Within ML-r2SCAN, WNa<sub>5</sub>SbSe<sub>2</sub>S<sub>6</sub> (001) (P2, monoclinic) is found to have a surface energy per unit area of 0.2 J/m². Within ML-r2SCAN, a (001) slab of calcium indium bismuth nitride (Ca<sub>5</sub>In<sub>2</sub>BiN<sub>2</sub>) (P4/nmm, tetragonal) is found to have a surface energy per unit area of 0.6 J/m². The (20-1) surface of Na2Cu2Zr3S8 (C2/m) was studied in ML-r2SCAN+rVV10, where its surface energy per unit area equals 0.5 J/m². Within ML-r2SCAN, LaHf<sub>3</sub>Sb<sub>2</sub>Pd<sub>6</sub> (010) (Cmm2, orthorhombic) is found to have a surface energy per unit area of 1.0 J/m². Within ML-r2SCAN+rVV10, a (110) slab of cesium zinc iodide (Cs<sub>3</sub>ZnI<sub>5</sub>) (I4/mcm, tetragonal) is found to have a surface energy per unit area of 0.2 J/m². ZrGe<sub>8</sub>Sn<sub>3</sub>Se<sub>24</sub> (010) (P1, triclinic) was studied in ML-r2SCAN+rVV10, where its surface energy per unit area equals 0.5 J/m². Within ML-r2SCAN, rhenium triboride (10-10) (P-6m2, hexagonal) is found to have a surface energy per unit area of 3.1 J/m². Within ML-r2SCAN, the (10-10) surface of LaZnSn (P-6m2) is found to have a surface energy per unit area of 1.2 J/m². A (111) slab of iron nickel aluminum germanide (FeNi<sub>3</sub>AlGe<sub>3</sub>) (Pm, monoclinic) was studied in ML-PBEsol, where its surface energy per unit area equals 1.7 J/m². The (110) surface of InAl7As8 (F-43m) was studied in ML-r2SCAN, where its surface energy per unit area equals 0.8 J/m². Within ML-r2SCAN, a (0001) slab of Hf-Rh compound Hf<sub>5</sub>Rh<sub>3</sub> (P6<sub>1</sub>22, hexagonal) is found to have a surface energy per unit area of 2.0 J/m². Within ML-r2SCAN, the (013) surface of NbAlGa (Amm2) is found to have a surface energy per unit area of 1.8 J/m². iridium monosilicide (10-2) (P2<sub>1</sub>/c, monoclinic) was studied in ML-r2SCAN, where its surface energy per unit area equals 1.9 J/m². Within ML-r2SCAN, the (121) surface of SrZn15Si8O32 (P1) is found to have a surface energy per unit area of 0.9 J/m². Within ML-r2SCAN, a (100) slab of lithium telluride (Li<sub>11</sub>Te<sub>3</sub>) (Amm2, orthorhombic) is found to have a surface energy per unit area of 0.4 J/m². Within ML-r2SCAN, a (113) slab of rubidium gadolinium fluoride (RbGdF<sub>4</sub>) (P4/mmm, tetragonal) is found to have a surface energy per unit area of 0.4 J/m². A (001) slab of cesium zinc telluride (Cs<sub>2</sub>ZnTe<sub>2</sub>) (P-4m2, tetragonal) was studied in ML-r2SCAN, where its surface energy per unit area equals 0.1 J/m². Sc<sub>6</sub>SeS<sub>4</sub> (101) (P4<sub>2</sub>/mmc, tetragonal) was studied in ML-r2SCAN, where its surface energy per unit area equals 0.8 J/m². Zn<sub>2</sub>OS (01-18) (R3m, rhombohedral) was studied in ML-r2SCAN+rVV10, where its surface energy per unit area equals 0.8 J/m². Within ML-r2SCAN, a (001) slab of La-Zn-In compound La<sub>2</sub>ZnIn<sub>2</sub> (C2/m, monoclinic) is found to have a surface energy per unit area of 0.8 J/m². Within ML-r2SCAN, a (130) slab of lutetium titanium selenide (Lu<sub>3</sub>TiSe<sub>2</sub>) (Immm, orthorhombic) is found to have a surface energy per unit area of 0.9 J/m². Within ML-r2SCAN, a (10-14) slab of zirconium titanium carbide (ZrTi<sub>2</sub>C) (R-3m, rhombohedral) is found to have a surface energy per unit area of 1.9 J/m². The (001) surface of NiHf2O5 (C2/m) was studied in ML-r2SCAN, where its surface energy per unit area equals 0.8 J/m². Within ML-r2SCAN, a (100) slab of lithium platinum carbide (Li<sub>2</sub>PtC) (Pnma, orthorhombic) is found to have a surface energy per unit area of 0.7 J/m².